At the ML-r²SCAN level, Sb and Sc on each other's sites in O₇SbSc₃ (C222₁, #20) (charge: 0) shows an energy to exchange two nearby atoms of 1.48 eV. According to ML-r²SCAN, Y and Ti on each other's sites in LaO₅TiY (P2₁/m, #11) (charge: 0) has an energy to exchange two nearby atoms of 2.22 eV. According to ML-r²SCAN, Ti and Hg on each other's sites in Hg₃O₁₂SrTi₄ (P6₃/mcm, #193) (charge: 0) has an energy to exchange two nearby atoms of 1.45 eV. According to ML-r²SCAN, Al and Sr on each other's sites in AlGaS₄Sr (Fd-3m, #227) (charge: 0) has an energy to exchange two nearby atoms of 2.20 eV. At the ML-r2SCAN+rVV10 level, Sn and O on each other's sites in SnO (tin(II) oxide) (Fm-3m, #225) (charge: 0) shows an energy to exchange two nearby atoms of 5.16 eV. At the ML-r²SCAN level, Ru and Au on each other's sites in Au₂Ru (Pnma, #62) (charge: 0) shows an energy to exchange two nearby atoms of 0.67 eV. According to ML-r²SCAN, Ta and Hf on each other's sites in Hf₃N₄Ta (Pm-3m, #221) (charge: 0) has an energy to exchange two nearby atoms of -0.17 eV. At the ML-r²SCAN level, Ge and Sn on each other's sites in Ge₂SnY (P4/mmm, #123) (charge: 0) shows an energy to exchange two nearby atoms of 0.08 eV. According to ML-r²SCAN, Mg and Yb on each other's sites in MgYb (Pm-3m, #221) (charge: 0) has an energy to exchange two nearby atoms of 1.11 eV. According to ML-r²SCAN, Ru and Si on each other's sites in RuSi (ruthenium monosilicide) (Pm-3m, #221) (charge: 0) has an energy to exchange two nearby atoms of 3.96 eV. According to ML-r²SCAN, Ir and Mg on each other's sites in EuIrMg (P-62m, #189) (charge: 0) has an energy to exchange two nearby atoms of 2.00 eV. At the ML-r²SCAN level, Bi and B on each other's sites in BBi₃Ge₅HfO₁₈ (P1, #1) (charge: 0) shows an energy to exchange two nearby atoms of 1.85 eV. At the ML-r²SCAN level, Ca and Pd on each other's sites in Ca₃Pd₂ (R-3, #148) (charge: 0) shows an energy to exchange two nearby atoms of 2.25 eV. According to ML-r²SCAN, Ti and Ta on each other's sites in Fe₂PtTa₆Ti (P2₁/m, #11) (charge: 0) has an energy to exchange two nearby atoms of -0.22 eV. According to ML-r2SCAN+rVV10, Pb and Sr on each other's sites in SrPbO3 (Imma) (charge: 0) has an energy to exchange two nearby atoms of 2.31 eV. At the ML-r²SCAN level, Ru and Sr on each other's sites in Sr12Ru2PbO18 (Pc) (charge: 0) shows an energy to exchange two nearby atoms of 2.78 eV. According to ML-r²SCAN, Si and Ni on each other's sites in BeNi₂Si₂ (P-3m1, #164) (charge: 0) has an energy to exchange two nearby atoms of 2.35 eV. According to ML-r²SCAN, Cd and Si on each other's sites in CdS₃Si (Pc, #7) (charge: 0) has an energy to exchange two nearby atoms of 2.60 eV. According to ML-r²SCAN, Gd and Sc on each other's sites in GdSc7S12 (C2) (charge: 0) has an energy to exchange two nearby atoms of 0.01 eV. According to ML-r²SCAN, Ge and Sc on each other's sites in Sc2Ge (P63/mmc) (charge: 0) has an energy to exchange two nearby atoms of 3.61 eV. At the ML-r²SCAN level, Fe and Ti on each other's sites in Fe₂O₁₁Ti₄ (C2/m, #12) (charge: 0) shows an energy to exchange two nearby atoms of 0.43 eV. According to ML-r²SCAN, B and Y on each other's sites in Y5B (Pmc21) (charge: 0) has an energy to exchange two nearby atoms of 4.03 eV. According to ML-r2SCAN+U, Te and P on each other's sites in O₁₂P₃TeTi (R3c, #161) (charge: 0) has an energy to exchange two nearby atoms of 2.11 eV. According to ML-r2SCAN+U, Co and Rb on each other's sites in CoO₄Rb₃ (P42₁2, #90) (charge: 0) has an energy to exchange two nearby atoms of 3.09 eV. According to ML-r²SCAN, H and Ir on each other's sites in C₁₂H₁₈ClIrO (P-1, #2) (charge: 0) has an energy to exchange two nearby atoms of 2.53 eV. According to ML-r²SCAN, Ni and As on each other's sites in AsNi₃ (I-4, #82) (charge: 0) has an energy to exchange two nearby atoms of 2.00 eV. At the ML-r2SCAN+U level, Ca and Cr on each other's sites in CaCr₂O₄ (calcium chromite) (C2/m, #12) (charge: 0) shows an energy to exchange two nearby atoms of 3.36 eV. At the ML-r²SCAN level, Hf and Si on each other's sites in Fe₆HfSi (P4/mmm, #123) (charge: 0) shows an energy to exchange two nearby atoms of 0.04 eV. According to ML-r²SCAN, Au and Pt on each other's sites in AuPdPt₂Rb₃ (R-3m, #166) (charge: 0) has an energy to exchange two nearby atoms of 0.10 eV. According to ML-r²SCAN, Sn and V on each other's sites in CSnV₃ (Pm-3m, #221) (charge: 0) has an energy to exchange two nearby atoms of 3.91 eV. At the ML-r²SCAN level, Nb and Li on each other's sites in KLi5Nb6O12 (R-3m) (charge: 0) shows an energy to exchange two nearby atoms of 5.11 eV. According to ML-r²SCAN, Al and Si on each other's sites in AlSi₂Y (P-3m1, #164) (charge: 0) has an energy to exchange two nearby atoms of 1.19 eV.